Surrogate-model predictions

ML-predicted r²SCAN+rVV10 predicts that copper (110)/RbDyS2 (0001) (remark: this method failed a lab check: work of separation) has a work of separation of 0.4 J/m².
ML-predicted r²SCAN+rVV10 gives I4/mcm Hf2Ge(101) on Fm-3m Yb(111) a work of separation of 2.1 J/m².
ML-predicted r²SCAN+rVV10 predicts that PrPt2 (110)/palladium diantimonide (110) has a work of separation of 2.5 J/m².
ML-predicted r²SCAN+rVV10 predicts that LaPt2 (110)/rubidium oxide (110) (remark: this method failed a lab check: work of separation) has a work of separation of 1.5 J/m².
ML-predicted r²SCAN+rVV10 gives TiW (110) [bcc (110)]/Ti3B4 (001) a work of separation of 3.5 J/m².
ML-predicted r²SCAN+rVV10 gives Nb3B4 (001)/tantalum nitride (10-11) (P-6m2) a work of separation of 3.8 J/m².
ML-predicted r²SCAN+rVV10 predicts that scandium monosilicide (001)/zinc silicon nitride (100) (remark: this method failed a lab check: work of separation) has a work of separation of 2.6 J/m².
ML-predicted r²SCAN+rVV10 predicts that Pm-3m ScRh3(111) on Pm-3n Mo3Si(110) has a work of separation of 4.6 J/m².